ML estimates for known or invented materials (not simulated directly)

1. YK2RbCl6 [R-3]: ML-r²SCAN shifted to the HSE06 gap with spin–orbit coupling c-axis refractive index at 589 nm 1.58
2. ScP [Fm-3m]: ML-r2SCAN interband part of Im ε(ω) at a photon energy of 0.5 eV 0.82